Estimated by a model fitted to DFT

| Compound | Space group | System | Functional | Result |
|---|---|---|---|---|
| diamond (C) | - | Cl_i-Cu_i complex | ML-HSE06 | binding energy (positive if they attract) (between neutral defects) 2.4 eV |
| α-Al2O3 | - | Cl at a site normally held by O adjacent to substitutional Li on the Al site | ML-estimated HSE06 | binding energy of the pair in charge state -1 1.76 eV |
| beta-Si3N4 | P63/m | C on Si's site next to interstitial vanadium (V, which isn't a vacancy) | estimated HSE06 | binding energy (positive if they attract) (C_Si(-1) + vanadium_i(0) → C_Si–vanadium_i(-1)) 3.66 eV |
| ferroelectric orthorhombic HfO2 | - | interstitial Fe next to interstitial O | ML-HSE06 | fixed-charge binding energy for Fe_i(+2) + O_i(-2) → Fe_i–O_i(0) 1.28 eV |
| cubic Y2O3 | Ia-3 | Cl on O's site next to In on Y's site | ML-estimated HSE06 | defect-pair binding energy for Cl_O(0) + In_Y(0) → Cl_O–In_Y(0) 0.97 eV |
| β-Ga2O3 | - | single Cu interstitial in the first coordination shell of substitutional Ni on the Ga site | estimated HSE06 | fixed-charge binding energy (q = +3) -0.5 eV |
| rhombohedral LaAlO3 | - | C_Al substitution next to Sc replacing a La atom | ML-predicted HSE06 | pair binding energy for a Fermi level at mid-gap 0.35 eV |
| silicon | - | Sn_Si-Mn_i pair | surrogate HSE06 | binding energy (positive if they attract) (Sn_Si(0) + Mn_i(+2) → Sn_Si–Mn_i(+2)) 0.1 eV |
| wurtzite BeO | - | nearest-neighbor pair of a Mo atom occupying a Be site and substitutional Fe on the Be sublattice | ML-predicted HSE06 | binding energy of the complex formed via Fe_Be(-2) + Mo_Be(-1) → Fe_Be–Mo_Be(-3) 0.55 eV |
| bixbyite In2O3 | - | interstitial O beside Lu replacing an In atom | surrogate HSE06 | energy gain upon Lu_In(0) + O_i(-2) → Lu_In–O_i(-2) 0.47 eV |
| 4H-SiC | - | Bi on Si's site next to S on C's site | ML-predicted HSE06 | binding energy (positive if they attract) (Bi_Si(-1) + S_C(+2) → Bi_Si–S_C(+1)) 1.43 eV |
| ZB GaAs | - | interstitial Li beside substitutional Sn on the Ga sublattice | surrogate HSE06 | pair binding energy for a Fermi level at the conduction band's bottom -0.05 eV |